Properties predicted by machine learning for possibly hypothetical materials:

Calculations on K3Ti2Br9 (space group Cmc21) with ML-r2SCAN+U+rVV10 yield an effective mass of holes of 8.8 m₀.
With ML-r2SCAN+rVV10, we obtain for LiK3Pu2S6 (space group C2/m) an effective mass of holes of 3.9 m₀.
Calculations on K2NaPuO4 (space group P2/m) with ML-r2SCAN meta-GGA yield an effective mass of holes of 9.5 m₀.
Calculations on CsDyGeI6 (space group P312) with ML-r2SCAN+rVV10 yield an effective mass of holes of 9.2 m₀.
Calculations on NH4Sn(HAsO4)F (space group Pnma) with ML-r2SCAN+rVV10 yield an effective mass of holes of 2.87 m₀.
Calculations on Sr6Te3Se2S (space group C2/m) with ML-r2SCAN+rVV10 yield an effective mass of holes of 0.68 m₀.
With ML-r2SCAN+U, we obtain for NiNb2O6 (space group P21/c) an effective mass of holes of 5.5 m₀.
With ML-r2SCAN+rVV10, we obtain for Na2Ca2AsP (space group P4mm) an effective mass of holes of 1.27 m₀.
With ML-r2SCAN+rVV10, we obtain for ZnHg2Te2Pb3S4 (space group R3) an effective mass of holes of 0.67 m₀.
With ML-r2SCAN meta-GGA, we obtain for KV5S8 (space group Cm) an effective mass of holes of 2.47 m₀.
With ML-r2SCAN meta-GGA, we obtain for InTaF6 (space group Fm-3m) an effective mass of holes of 1.55 m₀.
Calculations on NiSiB2O6 (space group C2/c) with ML-r2SCAN+U yield an effective mass of holes of 4.8 m₀.
With ML-r2SCAN+rVV10, we obtain for C12H14N2OW (space group P-1) an effective mass of holes of 11.6 m₀.
Calculations on BeB2ON2 (space group Cmc21) with ML-r2SCAN meta-GGA yield an effective mass of holes of 1.19 m₀.
With ML-r2SCAN+U, we obtain for Li4Mn3O8 (space group C2/m) an effective mass of holes of 4.9 m₀.
Calculations on Sn2FeWO6 (space group P21/c) with ML-r2SCAN+U yield an effective mass of holes of 3.9 m₀.